the ScTaPd6(10-12) surface (P63/mmc, No. 194) was studied in ML-r2SCAN meta-GGA, where its surface energy per unit area equals 1.98 J m⁻².

the BaBeAsH(001) surface (P4/nmm, No. 129) was studied in ML-r2SCAN meta-GGA, where its ionisation energy equals 2.22 eV.